Estimates from a network trained on simulations for real and hypothetical materials (not first-principles results):

GaY on a-ZrO2; ML-r²SCAN (remark: a learned potential made the glass); unrelaxed work of separation: 3.56 J/m²
largely disordered TiMo on amorphous Al2O3 with 4.5 O/nm² between them; ML-r²SCAN (remark: a learned potential made the glass); unrelaxed work of separation: 2.75 J/m²
LuZr on a-ZrO2, interfacial oxygen 4.5 nm⁻²; ML-r²SCAN (remark: a learned potential made the glass); unrelaxed work of separation: 4.46 J/m²
crystalline HfWC2 on a-ZrO2; ML-r²SCAN (remark: a learned potential made the glass); unrelaxed work of separation: 2.20 J/m²
Al3Mg on a-ZrO2; ML-r²SCAN (remark: a learned potential made the glass); unrelaxed work of separation: 2.03 J/m²
HfTi on amorphous Al2O3; ML-r²SCAN (remark: a learned potential made the glass); unrelaxed work of separation: 4.12 J/m²
crystalline MoNbN2 on a-ZrO2; ML-r²SCAN (remark: a learned potential made the glass); unrelaxed work of separation: 2.32 J/m²
crystalline V3NbC4 on amorphous Al2O3 with 4.5 O/nm² between them; ML-r²SCAN (remark: a learned potential made the glass); unrelaxed work of separation: 2.29 J/m²
crystalline NbC on amorphous HfSiO4 with 7 O/nm² between them; ML-r²SCAN (remark: a learned potential made the glass); unrelaxed work of separation: 1.46 J/m²
largely disordered Re3Y on a-ZrO2, interfacial oxygen 2 nm⁻²; ML-r²SCAN (remark: a learned potential made the glass); unrelaxed work of separation: 4.29 J/m²
crystalline Ti3Mo on a-HfSiO4; ML-r²SCAN (remark: a learned potential made the glass); unrelaxed work of separation: 3.26 J/m²
crystalline ReTaN2 on amorphous ZrO2; ML-r²SCAN (remark: a learned potential made the glass); unrelaxed work of separation: 1.84 J/m²
Ga3W on a-HfSiO4; ML-r²SCAN (remark: a learned potential made the glass); unrelaxed work of separation: 0.37 J/m²
Ti3La on a-ZrO2; ML-r²SCAN (remark: a learned potential made the glass); unrelaxed work of separation: 3.82 J/m²
Al3Ir on amorphous ZrO2; ML-r²SCAN (remark: a learned potential made the glass); unrelaxed work of separation: 2.27 J/m²
crystalline Ag3Ti on a-HfO2, interfacial oxygen 7 nm⁻²; ML-r²SCAN (remark: a learned potential made the glass); unrelaxed work of separation: 3.96 J/m²